Surrogate-model predictions

ML-predicted r2SCAN+rVV10 run on P4132 Mo3Al2C(100) on Pm-3n V3Ge(100) finished: work of separation W_sep = 4.9 J/m^2
ML-predicted r2SCAN+rVV10 run on Si2N2O (010) (Cmc21) covered by ThRh3 (111) (Pm-3m) (remark: this method failed a lab check: work of separation) finished: work of separation W_sep = 2.8 J/m^2
ML-predicted r2SCAN+rVV10 run on Ag2F (10-10) (P-3m1) covered by FeAl3Si2 (001) (Pbcn) finished: work of separation W_sep = 3 J/m^2
ML-predicted r2SCAN+rVV10 run on InGaN2 (100) (Pmc21) [wurtzite (11-20)] covered by V3B2 (100) (P4/mbm) (remark: this method failed a lab check: work of separation) finished: work of separation W_sep = 4.2 J/m^2
ML-predicted r2SCAN+rVV10 run on P63/mmc Be(10-10) on P4/nmm ZrS(001) finished: work of separation W_sep = 1.8 J/m^2
ML-predicted r2SCAN+rVV10 run on C2/m Sr2Ru3O10(100) on P63/mmc PtSb(10-10) finished: work of separation W_sep = 1.2 J/m^2
ML-predicted r2SCAN+rVV10 run on Cu (111) (Fm-3m) covered by Ir (110) (Fm-3m) finished: work of separation W_sep = 4.3 J/m^2
ML-predicted r2SCAN+rVV10 run on Im-3m Li(110) on Pbam Ru5Si3(100) finished: work of separation W_sep = 2.8 J/m^2
ML-predicted r2SCAN+rVV10 run on Pd3B (110) (Pnma) covered by MoP (10-10) (P-6m2) finished: work of separation W_sep = 2.9 J/m^2
ML-predicted r2SCAN+rVV10 run on C (0001) (P63/mmc) covered by Ta2N (0001) (P-31m) finished: work of separation W_sep = 1.4 J/m^2
ML-predicted r2SCAN+rVV10 run on P63/mmc Ru(0001) on P4/mcc TaTe4(100) finished: work of separation W_sep = 1.6 J/m^2
ML-predicted r2SCAN+rVV10 run on YB2 (10-11) (P6/mmm) covered by Nb2C (100) (Pnma) finished: work of separation W_sep = 3.8 J/m^2
ML-predicted r2SCAN+rVV10 run on ScNi2 (110) (Fd-3m) covered by VN (100) (Fm-3m) finished: work of separation W_sep = 2.8 J/m^2
ML-predicted r2SCAN+rVV10 run on TiRu (100) (Pm-3m) covered by ScRh3 (100) (Pm-3m) finished: work of separation W_sep = 5.7 J/m^2
ML-predicted r2SCAN+rVV10 run on Cu2O (111) (Pn-3m) covered by RuAl2 (001) (Fddd) finished: work of separation W_sep = 2.1 J/m^2
ML-predicted r2SCAN+rVV10 run on La2O3 (0001) (P-3m1) covered by Ir2P (111) (Fm-3m) (remark: this method failed a lab check: work of separation) finished: work of separation W_sep = 1.4 J/m^2
ML-predicted r2SCAN+rVV10 run on Pb (001) coating on GaPO4 (01−12) (remark: this method failed a lab check: a work of adhesion's change between two substrates) finished: work of separation W_sep = 0.3 J/m^2
ML-predicted r2SCAN+rVV10 run on TiW (110) (Fd-3m) [bcc (110)] covered by Hf (10-11) (P63/mmc) finished: work of separation W_sep = 4.1 J/m^2
ML-predicted r2SCAN+rVV10 run on PrN (100) (Fm-3m) covered by Rb2HgO2 (001) (I4/mmm) finished: work of separation W_sep = 0.4 J/m^2
ML-predicted r2SCAN+rVV10 run on Pd (111) (Fm-3m) covered by Zr3Ge (100) (P42/n) finished: work of separation W_sep = 4.6 J/m^2
ML-predicted r2SCAN+rVV10 run on GaN (110) (F-43m) covered by PtSn2 (110) (Fm-3m) (remark: this method failed a lab check: work of separation) finished: work of separation W_sep = 1.5 J/m^2
ML-predicted r2SCAN+rVV10 run on Pm-3m ScPt3(110) on P6222 NbGe2(10-10) finished: work of separation W_sep = 4 J/m^2
ML-predicted r2SCAN+rVV10 run on Na (110) (Im-3m) covered by Ti3AlC (110) (Pm-3m) finished: work of separation W_sep = 1.3 J/m^2
ML-predicted r2SCAN+rVV10 run on Al (111) (Fm-3m) covered by YPt3 (100) (Pm-3m) finished: work of separation W_sep = 4.5 J/m^2